Neural-network predictions for materials that may not exist (not calculations):

Crystal & Functional & Remark & Result \\
\hline
CuI (110) [F-43m] deposited on SrHfO3 (010) [Pnma] & ML-r2SCAN+rVV10 with HSE06 band edges & - & valence offset (film less substrate) 2.31 eV \\
amorphous Ta61In27La12 oxide & ML-r2SCAN+rVV10 & a learned potential made the glass & Young's modulus 95 GPa \\